These calculated values have been blurred a little, so none is exact

When the S$_{\mathrm{C}}$-Ge$_{\mathrm{C}}$ associate in diamond (C) is calculated with approximate HSE06 hybrid DFT, the transition level above valence band (0/-1) is 5.2 eV.
We ran approximate HSE06 hybrid DFT on the H$_{\mathrm{i}}$-Mg$_{\mathrm{Ti}}$ associate in rutile TiO$_2$ in P4$_2$/mnm, tetragonal (remark: sensitive to the host's soft mode; the host may rearrange around Mg_Ti–H_i(+1)) and found that its binding energy (positive if they attract) (Mg_Ti(0) + H_i(+1) → Mg_Ti–H_i(+1)) is 0.5 eV.
When Ta migration by the interstitial mechanism in WSe2 in P63/mmc (bulk 2H, charge 0, unpaired electrons: 5) is calculated with approximate r2SCAN meta-GGA (remark: If the spin changes on the way, to 1 unpaired electrons, the barrier in r2SCAN could be as low as 1.43 eV; If the spin changes on the way, to 3 unpaired electrons, the barrier in r2SCAN in the smaller cell could be as low as 1.36 eV), the migration barrier (within the (0 0 1) plane) is 1.74 eV.
When the Li$_{\mathrm{i}}$-C$_{\mathrm{O}}$ associate in monoclinic HfO$_2$ is calculated with approximate HSE06 hybrid DFT, the transition level above valence band (0/-1) is 3.14 eV.
We ran approximate HSE06 hybrid DFT on F on O's site next to Y on Zr's site in HfZrO4 in Pc (an ordered alloy) and found that its transition level above valence band (0/-2) is 5.92 eV.
We ran approximate HSE06 hybrid DFT on Ga on Mg's site next to a vacancy of O in MgO in Fm-3m and found that its binding energy (positive if they attract) (Ga_Mg(0) + v_O(0) → Ga_Mg–v_O(0)) is 0.98 eV.
We ran approximate HSE06 hybrid DFT on F on C's site next to Ga on Si's site in 4H-SiC in P63mc and found that its binding energy (positive if they attract) (Fermi level at the conduction band's bottom) is 1.12 eV.
We ran approximate HSE06 hybrid DFT on the O$_{\mathrm{As}}$-Cu$_{\mathrm{Ga}}$ associate in GaAs (remark: the host may rearrange around O_As(-1)) and found that its binding energy (positive if they attract) (Fermi level at the conduction band's bottom) is 0.58 eV.